# ML estimates for possibly hypothetical materials

Formula & Space group & Case & Method & Remark & (1+/0) CTL above the VBM [eV] \\
\hline
orthorhombic BiCu2SbSe4 & Pmn2_1, orthorhombic & antisite Cu on the Bi sublattice & ML-r2SCAN with HSE06 band edges & further charges may be stable & 0.13 \\